Estimates, from a fitted model

Columns: ML-estimated static dielectric constant; ML-estimated volume per atom [Å^3]; ML-estimated highest zone-center phonon frequency [cm^-1]; ML-estimated fundamental gap [eV]
Yb0.3Ga1.7O3 14.3, 11.07, 780, 4.08
Gd2P2Br7 8.1, 30.2, 380, 3.14
orthorhombic CaHIO4 (#57) 9.0, 13.70, 1600, 4.34
BaZr(PO4)2 12.1, 14.56, 1200, 5.76
LiTa0.56Nb0.44O3 42.4, 10.55, 890, 4.04
Sr3Cr2P4O16 7.8, 12.95, 1200, 3.16
NaReSe4 11.0, 25.3, 310, 1.40
Ca0.52Sr0.48MnO3 37.1, 10.83, 730, 1.47
Si0.83Sn0.17 13.2, 22.0, 500, 0.79
Ba13Y8Zn4Pt4O37 18.0, 14.87, 680, 2.91
LiBPtO4 8.2, 10.02, 1100, 2.38
PbGeWO6 34.5, 13.62, 940, 3.56
Sr3CuSnO6 12.3, 13.96, 650, 2.10
Pb4SI6 31.0, 36.8, 180, 2.12
tetragonal Ca0.16Sr0.84WO4 (#88) 9.0, 14.31, 910, 4.93
CuMg(SeO4)2 7.1, 12.58, 980, 3.12
Na3Gd3HoCl15 7.3, 25.2, 270, 5.63
SrBe2Ga2O6 9.6, 11.38, 970, 5.14
Cs1.8Rb0.2Co3O4 10.3, 18.16, 650, 2.14
ordered Ca0.25Sr0.75TiO3 357, 11.76, 770, 3.28
MgNi2Si2O7 7.4, 9.94, 1000, 4.66
Mg2CuV2S8 12.3, 19.04, 460, 0.88
Sr2Si2NiO7 8.4, 13.62, 1000, 4.99
Ni(AuSe)2 17.0, 18.89, 250, 0.56
orthorhombic Zr0.4Hf0.6O5S (#62) 12.7, 13.30, 1300, 5.29
rhombohedral AgZnVSe4 (#148) 11.2, 23.8, 340, 1.00
MgAlSiAs3 11.1, 22.9, 430, 1.91
BaTa2La2O9 41.8, 14.59, 850, 4.14
ZnI1.96Br0.04 6.1, 37.3, 200, 4.38
Ca5Zr2F18 9.2, 12.76, 570, 8.60
SrEr2CuO5 16.0, 12.92, 690, 2.32
cubic Sr2Ni0.9Fe0.1NbNd0.018O6.04 (#225) 25.4, 12.32, 820, 2.18